Surrogate-model predictions

Within surrogate HSE06, the Mo-on-Hf substitution and a single Al atom replacing Hf on neighbouring sites in baddeleyite-type HfO2 (remark: shallow levels aren't counted) is found to have a transition level above valence band (-1/-2) of 4.75 eV.